Estimated by a model fitted to DFT

{"compound": "Mo5Si3(100) [I4/mcm] on top of HfO2(100) [Pca2_1]", "method": "surrogate r2SCAN+rVV10", "remark": "this method failed a lab check: work of separation", "work of separation [J/m²]": 1.91}
{"compound": "P3121 Se(10-10) on R-3m NaN3(11-20)", "method": "surrogate r2SCAN+rVV10", "work of separation [J/m²]": 0.22}
{"compound": "Pt2Si3(0001) [P6_3/mmc] on top of YSi2(001) [I4_1/amd]", "method": "surrogate r2SCAN+rVV10", "work of separation [J/m²]": 2.5}
{"compound": "Re(0001)/LaInO3(010) interface", "method": "surrogate r2SCAN+rVV10", "remark": "this method failed a lab check: a work of adhesion's change between two substrates", "work of separation [J/m²]": 2.52}
{"compound": "Pm-3m ScPt3(110) on Fm-3m YP(100)", "method": "surrogate r2SCAN+rVV10", "work of separation [J/m²]": 2.75}
{"compound": "W(110) on PtSi(210) (MnP structure)", "method": "surrogate r2SCAN+rVV10", "remark": "this method has passed no lab check, and failed one on pairs that react", "work of separation [J/m²]": 3.78}
{"compound": "P-3m1 TiS2(0001) on P-3m1 BaMg2Sb2(0001)", "method": "surrogate r2SCAN+rVV10", "work of separation [J/m²]": 0.72}
{"compound": "Rh(001)/Si-terminated W5Si3(110) interface", "method": "surrogate r2SCAN+rVV10", "remark": "this method has passed no lab check, and failed one on pairs that react", "work of separation [J/m²]": 4.9}
{"compound": "R-3m MoB2(10-14) on P-421m BaTe3(100)", "method": "surrogate r2SCAN+rVV10", "remark": "this method failed a lab check: work of separation", "work of separation [J/m²]": 1.67}
{"compound": "Fm-3m CaSe(100) on P41212 SiO2(100)", "method": "surrogate r2SCAN+rVV10", "work of separation [J/m²]": 1.61}
{"compound": "Al(110) [Fm-3m] on top of BAs(110) [F-43m]", "method": "surrogate r2SCAN+rVV10", "remark": "this method failed a lab check: work of separation", "work of separation [J/m²]": 1.69}
{"compound": "Nb(110)/NbC(001) interface", "method": "surrogate r2SCAN+rVV10", "remark": "this method has passed no lab check, and failed one on pairs that react", "work of separation [J/m²]": 3.65}
{"compound": "ScSb(100) [Fm-3m] on top of CdSe(10-10) [P6_3mc]", "method": "surrogate r2SCAN+rVV10", "remark": "this method failed a lab check: work of separation", "work of separation [J/m²]": 0.61}
{"compound": "NdCd(100) [Pm-3m] on top of Sn(110) [I4_1/amd]", "method": "surrogate r2SCAN+rVV10", "work of separation [J/m²]": 2.23}
{"compound": "Fm-3m Li2S(110) on Pnma Sb2S3(100)", "method": "surrogate r2SCAN+rVV10", "work of separation [J/m²]": 0.38}
{"compound": "P63/mmc Zr(10-10) on Fm-3m MgO(100)", "method": "surrogate r2SCAN+rVV10", "remark": "this method failed a lab check: work of separation", "work of separation [J/m²]": 1.2}